Estimated by a model fitted to DFT

When a film of orthorhombic YSi(001) on hexagonal HfB2(11-20) is calculated with ML-r2SCAN+rVV10, the work of separation is 2.64 J/m².
When a film of marcasite-type NiSb2(010) on tetragonal KAlF4(102) is calculated with ML-r2SCAN+rVV10 (remark: this method failed a lab check: work of separation), the work of separation is 0.21 J/m².
When a film of rhombohedral RbErO2(10-14) on orthorhombic Ba2ZnBi2(010) is calculated with ML-r2SCAN+rVV10, the work of separation is 0.58 J/m².
We ran ML-r2SCAN+rVV10 on a film of hexagonal Be(0001) on trigonal PtSe2(0001) and found that its work of separation is 0.5 J/m².
When Pm-3m YPt3(110) on Pm-3m Pd3Sn(111) is calculated with ML-r2SCAN+rVV10, the work of separation is 3.3 J/m².
When V(110) on HfSi(210) (FeB structure) is calculated with ML-r2SCAN+rVV10 (remark: this method has passed no lab check, and failed one on pairs that react), the work of separation is 4.26 J/m².
When P6/mmm LaGa2(10-12) on I4/mcm KInTe2(110) is calculated with ML-r2SCAN+rVV10 (remark: this method failed a lab check: work of separation), the work of separation is 1.23 J/m².
We ran ML-r2SCAN+rVV10 on a film of orthorhombic YCuS2(100) on trigonal Pr2O2S(01-11) and found that its work of separation is 0.69 J/m².